Estimates, from a fitted model

# ML-estimated bulk modulus B [GPa]; ML-estimated heat of formation [eV/atom]; ML-estimated Debye temperature [K]; ML-estimated melting point [K]; ML-estimated atomic volume [Å³/atom]
Cr1 Cs1 S2 [Pmn21] is 36.4, -1.2, 230, 1400, 25.9
Fe4In6PS12Se3 is 42.9, -0.65, 230, 1200, 22.8
C1 In1 Sm3 is 75, -0.55, 290, 1700, 25.1
CsBrO is 14.1, -1.2, 120, 610, 30.7
Gd2 S2 Te1 is 56, -2.1, 220, 1900, 27.3
Sm2Ti2Tl4GeO11 is 77, -2.5, 270, 1300, 15.55
Ti0.0916Nb0.8244B2 is 282, -0.76, 880, 3200, 8.97
Ce2Cr3Br3O7 is 69, -2.6, 320, 1600, 16.18
MgMo1.6W0.4O7 is 35.2, -2.2, 310, 1100, 15.35
Cl15 Cs3 In3 P1 is 11.9, -1.5, 140, 640, 31.0
Ca2PbPd2Se2O2 is 70, -1.5, 210, 1300, 18.30
Dy5 Ga4 is 69, -0.66, 250, 1500, 24.2
O9 Si3 Sr1 Ti1 is 119, -3.2, 600, 1700, 12.69
Eu1 Sn1 is 39.1, -0.8, 200, 1500, 31.5
Sc1 Yb1 [Pm-3m] is 28.8, -0.03, 170, 1200, 31.9
MnPbSb is 40.2, -0.10, 170, 860, 25.4